We used a machine-learned model to estimate what the named method would give for every value below; these are not calculations or measurements. Some random noise has been added.

The relaxed work of separation (impurity left on the energetically preferred surface) that surrogate r2SCAN assigns to the Co(0001)/MoSi2(001) (molybdenum disilicide structure) boundary decorated with 8.2 Cr atoms per square nanometre (remark: not checked against measurements) is 4.4 J/m2.
Method: surrogate HSE06; property: binding energy (drop in energy from two distant neutral defects to one neutral pair); structure: a complex of the Ag interstitial and substitutional Sb on the O site at nearest-neighbour separation in wurtzite BeO; value: about 4.67 eV.
Q: What is the surrogate HSE06 binding energy for the Ta interstitial and one Ag atom in an interstitial position side by side in HfO2 (Pca21) (remark: all defects neutral)? A: 0.5 eV.
This section concerns MoB2(10-14) (rhombohedral MoB2 structure) coated with Ag(001), with Al at 10.0 atoms per nm² at the boundary (remark: not checked against measurements), whose interfacial work of separation (both surfaces relaxed, impurity retained by the one that binds it more strongly) in surrogate r2SCAN is 1.9 J/m2.
Evaluating the segregation energy per atom (most stable interface position minus a position inside the semiconductor) for Te on a host lattice site where amorphous Zn0.7Zr0.3O1.3 meets Si(001) (remark: an idealized interface; a learned potential made the glass) with surrogate r2SCAN gives -0.8 eV.
Evaluating the pair binding energy (neutral charge states, negative if unbound) for monolayer MoS2 containing the Ta-on-Mo substitution and the Mo monovacancy as nearest neighbours with surrogate HSE06 gives 0.5 eV.
Here the pair binding strength (energy by which the neutral pair lies below its separate neutral constituents) for GaN containing an interstitial Fe atom and one Cr atom in an interstitial position as nearest neighbours is given by surrogate HSE06 as 1.8 eV.
Note that the surrogate r2SCAN interface segregation energy (referenced to the dopant inside the semiconductor, negative if the best interface site attracts it) for NiGe on SiGe(001) with As on a host lattice site at the interface (remark: an idealized interface) is -0.8 eV.
Modelling Li substituting for Ge immediately neighbouring substitutional Pt on the Si site in SiGe, ordered as zinc blende (the real alloy is random) with surrogate HSE06, one finds that the neutral-pair binding energy is 2.4 eV.
For reference, the surrogate r2SCAN interfacial segregation energy (energy at the preferred interface site, taking the semiconductor interior as zero) for interstitial Ru at the junction of Pt2Ge (Fe2P type) and Si(111) (remark: an idealized interface) is -1.41 eV.
The surrogate r2SCAN prediction for the segregation energy (best interface site versus semiconductor bulk, negative values favour pile-up) of Al on a host lattice site at the interface between Os (hcp) and Si(110) (remark: an idealized interface) is -1.56 eV.
In the case of a complex of substitutional Ag and the Li interstitial at nearest-neighbour separation in germanium, the defect binding energy (pair and separate parts all uncharged, positive means bound) from surrogate HSE06 is 1.3 eV.
For B at a site normally held by Si at the interface between V3Si and SiGe(001) (remark: an idealized interface), we find the surrogate r2SCAN segregation energy (negative when the best interface site is more stable than a site inside the semiconductor) to be -1.52 eV.
The short answer is that the surrogate r2SCAN relaxed work of separation for the Os(0001)/RuSi(110) (caesium chloride structure) junction incorporating 3.6e14 atoms/cm² of B (remark: not checked against measurements) is 3.43 J/m².
What does surrogate r2SCAN give for the bulk-to-interface segregation energy of interstitial Al at an interface site in the Pt3Ga/Si(001) stack (remark: an idealized interface)? -3.3 eV.
